| formula | method | remark | hole barrier from the first layer into the second [eV] |
|---|---|---|---|
| interface of AgTaO3 with Ba0.5Pb0.5HfO3 on PbHf0.75Ti0.25O3(001) | an ML model of a dielectric-dependent hybrid+SOC | this method failed a lab check | 0.02 |
| interface of LaGaO3 with BaSnO3 on SrTiO3(001) | an ML model of a dielectric-dependent hybrid+SOC | this method failed a lab check | 0.55 |